# Properties predicted by machine learning for real and hypothetical materials

* Mn6Sb3Se2S in P-6m2: ML-r2SCAN+rVV10 states at the Fermi level 0.369 per eV per atom
* Bi3SbGeS7 in P1: ML-DFT (r2SCAN) gap slope with pressure -103 meV/GPa
* MnZnCuP in P-3m1: ML-DFT (r2SCAN) resistivity times mean free path along worst axis 64 ×10⁻¹⁶ Ω m²
* BaCa₂Pt₇B₂ in #166: ML-DFT (r2SCAN) lowest plasmon 12.3 eV